## AsLaRb<sub>2</sub> (P-6m2, no. 187)
ML-r2SCAN+rVV10 results
heat of formation: -0.65 eV atom⁻¹